Estimates, from a fitted model

# ML-estimated fundamental gap [eV]; ML-estimated θ_D [K]; ML-estimated Young modulus [GPa]; ML-estimated thermal conductivity [W/mK]
Ti0.85V0.15Tl2I6O18: 2.89, 220, 45.3, 0.9
GdK3S3O12: 6.40, 340, 50, 1.7
Hf6CsBI14 (Cmce): 0.98, 120, 28.7, 0.66
WBi2Cl2O11: 3.81, 220, 48.4, 1.0
HoCsF4: 10.12, 240, 50.0, 1.7
W4O11: 2.52, 400, 264, 20
K2Si2Hg3Se8: 2.29, 150, 29.3, 0.44
In0.2Ga0.8Te: 1.05, 170, 37.8, 1.6
La2Te2.2S0.8: 1.31, 210, 67, 1.1
AgYHfS4: 1.90, 240, 65, 1.4
Na2SiCd3As4: 1.10, 230, 53, 1.4
PSb2Pb2O9: 3.75, 290, 82, 1.6
Dy0.01Cs0.99Au: 2.31, 110, 18.9, 1.2
Cu0.275Li0.275Ag0.4InTe2: 0.96, 170, 38.3, 1.1
Cu3Sr3P7H3O21: 3.13, 380, 71, 2.1
Pt0.8924Pd0.0776S2: 0.83, 250, 86, 52